Estimates, from a fitted model

For each compound: ML-estimated Debye temperature [K]; ML-estimated atomic volume Ω [Å³ per atom]; ML-estimated formation enthalpy [eV/atom]; ML-estimated total thermal conductivity [W/mK]; ML-estimated melting point T_m [K]
Sr₃CoPtO₆ = 373, 13.51, -2.2, 1.87, 1873
SrAg2GeSe4 = 176, 25.3, -0.77, 0.51, 1119
CaCu₂F₂Se₂Sr = 293, 17.60, -2.2, 1.40, 1421
Ti2AlC0.33N0.67 = 721, 13.21, -1.1, 26.4, 2319
NiPrSb3 = 243, 23.8, -0.70, 10.9, 1340
As₃SiMoO₁₁ = 359, 13.61, -1.8, 2.39, 916
LaMg₄Ni = 285, 22.9, -0.19, 15.0, 924
Mg₂B₃ = 909, 10.74, -0.19, 93, 1820
DyBi2Au4 = 133, 22.3, -0.37, 11.0, 1048
Cr₃FeCl₁₂ = 233, 22.7, -1.3, 1.70, 701
RhSbSe = 329, 19.59, -0.63, 7.4, 1583
ErSn₆Os₆ = 287, 18.73, -0.11, 7.8, 1867
LaScSSeO = 298, 20.5, -2.9, 2.52, 1816
LaIn₄Ge₂Rh = 228, 22.6, -0.53, 14.9, 1152
YbGeBi (Pnma) = 176, 25.8, -0.62, 7.2, 1163
Au₀.₁₉Pt₀.₈₁Te₂ = 199, 24.9, -0.26, 3.44, 1227
LuNi2CS2 = 322, 14.10, -0.80, 8.2, 1450
Ni0.049Mn0.001TiTe3 = 189, 26.6, -0.62, 6.6, 1184
SrCo2O9 = 282, 14.71, -1.0, 2.86, 722
As₁.₉₂Sb₀.₀₈Se₃ = 182, 25.9, -0.16, 1.04, 659
Te₂Zn₃ = 208, 25.7, -0.37, 1.75, 1069
HfPNi₂ = 345, 13.04, -0.9, 9.0, 1822
Nb₀.₈₉Hf₀.₁₁ = 242, 18.48, -0.05, 25.0, 2507
YRh2Ti7 = 302, 17.54, -0.38, 5.5, 1568